Output of a DFT surrogate for materials that may not exist (not simulated directly).

When Sc<sub>5</sub>GaNiPPdRh<sub>2</sub> (#123) is calculated with ML-DFT (r2SCAN), the Young's modulus E is 118 GPa. We ran ML-DFT (r2SCAN) on Pr<sub>3</sub>SbSe<sub>3</sub> (#161) and found that its Young's modulus E is 89 GPa.